| crystal | method | valence offset (film less substrate) [eV] |
|---|---|---|
| P-3m1 La2O3(0001) on P-3m1 TiS2(0001) | ML-r2SCAN+rVV10 with HSE06 band edges | -0.52 |
| CdZnTe2(100) [zincblende (110)]/rhombohedral BaTiO3(11-20) stack | ML-r2SCAN+rVV10 with HSE06 band edges | 2.61 |
| YF3(101)/CoAsS(120) stack | ML-r2SCAN+rVV10 with HSE06 band edges | -5.11 |
| CsF(100)/GeS(100) stack | ML-r2SCAN+rVV10 with HSE06 band edges | -2.35 |
| Cu3NbS4(100)/cubic C(100) stack, fit 2 | ML-r2SCAN+rVV10 with HSE06 band edges | 0.26 |
| NiSi3P4(101)/Ba3MgNb2O9(0001) stack | ML-r2SCAN+rVV10 with HSE06 band edges | 1.59 |
| P21/c Sr2B2O5(101) on R3m InSe(0001) | ML-r2SCAN+rVV10 with HSE06 band edges | -0.67 |
| AlAs(110)/Te2SO7(110) stack | ML-r2SCAN+rVV10 with HSE06 band edges | 2.31 |
| KSnAs(10-10)/MgGeN2(010) stack | ML-r2SCAN+rVV10 with HSE06 band edges | 2.74 |
| Cu3TaTe4(100)/Ga2AsP(100) [zincblende (110)] stack | ML-r2SCAN+rVV10 with HSE06 band edges | 0.13 |
| CaO(100)/Cu3NbS4(100) stack | ML-r2SCAN+rVV10 with HSE06 band edges | -0.39 |
| CdP2(100)/Ge(110) stack, fit 2 | ML-r2SCAN+rVV10 with HSE06 band edges | -1.14 |